Neither calculated nor measured, every value below is a machine-learned model's estimate of what the named method would find. Some random noise has been added.

The surrogate r2SCAN meta-GGA data give the interfacial segregation energy (energy at the preferred interface site, taking the semiconductor interior as zero) for the N interstitial at the junction of a-Y0.8Al0.2O1.5 and Si(100) (remark: an idealized interface; a learned potential made the glass) as -1.80 eV.
For a system consisting of C substituting for Si at the YTe/Si(111) interface (remark: an idealized interface), the surrogate r2SCAN meta-GGA segregation energy (minimum dopant energy over interface sites minus its energy within the semiconductor) is -0.42 eV.
Surrogate r2SCAN meta-GGA | the N_Si substitutional defect located at the Si(100)/a-Ta0.7La0.3O2.2 boundary (remark: an idealized interface; a learned potential made the glass) | energy of segregation (dopant at the optimal interface site minus dopant in the semiconductor) | -1.3 eV
This section concerns the Rh (fcc)/Si(111) interface with one Na atom in an interstitial position (remark: an idealized interface), whose dopant segregation energy (positive if the dopant prefers the semiconductor interior to every interface site) in surrogate r2SCAN meta-GGA is about -2.4 eV.
The surrogate HSE06 hybrid DFT functional places the pair binding energy for neutral defects (positive means attraction) for Ba on Si's site next to interstitial Mo in 4H-SiC (P63mc) at about 3.6 eV.
With exchange and correlation described by surrogate HSE06 hybrid DFT, the binding energy for neutral pair from neutral constituents (positive means attraction) for the (S_i–Zr_i) defect complex in monoclinic HfO2 is 5.2 eV.
The predicted binding energy (positive if they attract) (between neutral defects) for the (v_O–Ni_Hf) defect complex in monoclinic hafnium oxide (#14), using surrogate HSE06 hybrid DFT, is 4.8 eV.
The surrogate HSE06 hybrid DFT value of the complex binding energy (neutral pair from neutral constituents, positive = bound) for the complex formed by a fluorine interstitial defect and a palladium interstitial defect (F_i–Pd_i) in wurtzite gallium mononitride is 3.3 eV.
The short answer is that the surrogate r2SCAN meta-GGA relaxed separation work for Ca(111) deposited over 13.7 atoms of B per square nanometre on N-terminated Ta2N(11-21) (remark: not checked against measurements) is 1.6 J m-2.
The entry for a film of AgMg(110) on LaScO3(100) with B at a coverage of 2/3 ML at the interface (remark: this method failed a lab check: a work of adhesion's change between two substrates) records the surrogate r²SCAN+rVV10 interfacial work of separation as about 1.20 J m-2.
The surrogate r2SCAN meta-GGA value of the relaxed interfacial work of separation for the Sn(100)-on-HfN(001) interface carrying F impurities at 2.7e14 cm⁻² (remark: not checked against measurements) is about 0.5 J m-2.
Note on Sc on Si(100) with the Mg_Si substitutional defect at the interface (remark: an idealized interface): dopant segregation energy (positive if the dopant prefers the semiconductor interior to every interface site) with surrogate r2SCAN meta-GGA is -3.3 eV.
For Sn occupying one Si site at the boundary between Si(110) and a film of TiN (remark: an idealized interface), the surrogate r2SCAN meta-GGA minimum segregation energy (interface minus semiconductor interior, at the most favourable site) is about -0.5 eV.
The E_bind (neutral defects, positive means attraction) obtained with surrogate HSE06 hybrid DFT for vanadium incorporated on the Si sublattice adjacent to Se incorporated on the Si sublattice in zincblende Si0.5Ge0.5 (F-43m, No. 216, an ordered alloy) is 0.8 eV.
The association energy (neutral pair from neutral constituents, energy cost of separating the pair) for the Mo–Na complex (MoSi–NaSi) in diamond cubic silicon (Fd-3m), according to surrogate HSE06 hybrid DFT, is 1.6 eV.
When Sn at a site normally held by Si located at the SiGe(110)/Ir boundary (remark: an idealized interface) is treated with surrogate r2SCAN meta-GGA, the interfacial dopant segregation energy is -0.7 eV.
[surrogate r2SCAN meta-GGA] The solute segregation energy (energy with the dopant at its preferred interface site less that with it in the semiconductor) for the Pt_i defect at the boundary between Si(111) and a film of V3B2 (relaxed from COD 1510850) (remark: an idealized interface) is -2.24 eV.
For a system consisting of Bi on O's site next to interstitial Ag in monoclinic ZrO2 (P21/c), the surrogate HSE06 hybrid DFT association energy (positive if bound) for neutral defects is 3.0 eV.
